cubic ZnS (110) grown on cubic ScNiSb (110), coincidence cell 2 by ML-r2SCAN+rVV10 with HSE06 band edges -> valence offset (film less substrate) -2.08 eV
Fm-3m YN(100) on Pbca PdSe2(001) by ML-r2SCAN+rVV10 with HSE06 band edges -> valence offset (film less substrate) 0.02 eV
SiO2 (001) (I-42d) grown on cubic AlSb (110) by ML-r2SCAN+rVV10 with HSE06 band edges -> valence offset (film less substrate) -4.38 eV
tetragonal PrOI (001) grown on cubic KBr (100) by ML-r2SCAN+rVV10 with HSE06 band edges (remark: 4f levels left out) -> valence offset (film less substrate) -0.09 eV
monoclinic PbTi3O7 (100) grown on rhombohedral CuAlO2 (01-12) by ML-r2SCAN+rVV10 with HSE06 band edges -> valence offset (film less substrate) -0.96 eV
P63/mmc CuScO2(11-20) on P4/nmm BaHfN2(001) by ML-r2SCAN+rVV10 with HSE06 band edges -> valence offset (film less substrate) -0.53 eV
orthorhombic SiB3 (010) grown on hexagonal BaAgP (10-10) by ML-r2SCAN+rVV10 with HSE06 band edges -> valence offset (film less substrate) -1.23 eV
Pmc21 AlInN2(010) [wurtzite (10-10)] on Pnma SrH2(100), fit 2 by ML-r2SCAN+rVV10 with HSE06 band edges -> valence offset (film less substrate) 0.56 eV
cubic Li2S (110) grown on cubic ZnGa2O4 (100) by ML-r2SCAN+rVV10 with HSE06 band edges -> valence offset (film less substrate) 1.89 eV
I4/mcm TlInSe2(100) on Fd-3m Ge(111), fit 3 by ML-r2SCAN+rVV10 with HSE06 band edges -> valence offset (film less substrate) -0.97 eV
R-3 MgPdF6(01-12) on P-4m2 InGaSb2(112) [zincblende (110)] by ML-r2SCAN+rVV10 with HSE06 band edges -> valence offset (film less substrate) -3.83 eV
cubic ScF3 (110) grown on rhombohedral Bi2Se3 (0001) by ML-r2SCAN+rVV10 with HSE06 band edges -> valence offset (film less substrate) -6.10 eV
hexagonal AlN (10-10) grown on cubic BeS (110) by ML-r2SCAN+rVV10 with HSE06 band edges -> valence offset (film less substrate) -0.74 eV
tetragonal LiOH (001) grown on orthorhombic Zn2PN3 (100) by ML-r2SCAN+rVV10 with HSE06 band edges -> valence offset (film less substrate) -2.69 eV
cubic ZnSe (110) grown on cubic InP (100) by ML-r2SCAN+rVV10 with HSE06 band edges -> valence offset (film less substrate) -0.38 eV
orthorhombic Zn2SnO4 (100) [spinel (110)] grown on TiO2 (101) (I41/amd) by ML-r2SCAN+rVV10 with HSE06 band edges -> valence offset (film less substrate) 0.79 eV
tetragonal SmSF (001) grown on tetragonal InGaAs2 (100) [zincblende (110)] by ML-r2SCAN+rVV10 with HSE06 band edges (remark: 4f levels left out) -> valence offset (film less substrate) -2.04 eV
orthorhombic Bi2Al4O9 (001) grown on cubic CeO2 (110) by ML-r2SCAN+rVV10 with HSE06 band edges -> valence offset (film less substrate) 0.53 eV
rhombohedral MgTiO3 (01-12) grown on tetragonal Cu2ZnSnS4 (100) by ML-r2SCAN+rVV10 with HSE06 band edges -> valence offset (film less substrate) -2.61 eV
cubic KMgF3 (110) grown on orthorhombic Sr3SiO (100) by ML-r2SCAN+rVV10 with HSE06 band edges -> valence offset (film less substrate) -7.25 eV
cubic CaO (100) grown on orthorhombic BaTiO3 (100) by ML-r2SCAN+rVV10 with HSE06 band edges -> valence offset (film less substrate) 0.30 eV
Fd-3m Si(111) on P63/mmc Li3P(0001) by ML-r2SCAN+rVV10 with HSE06 band edges -> valence offset (film less substrate) 0.53 eV
P42/mnm MgF2(101) on Pm-3m BaSnO3(110) by ML-r2SCAN+rVV10 with HSE06 band edges -> valence offset (film less substrate) -2.58 eV
cubic SiGe (110) grown on cubic Ba2MgWO6 (110) by ML-r2SCAN+rVV10 with HSE06 band edges -> valence offset (film less substrate) 3.88 eV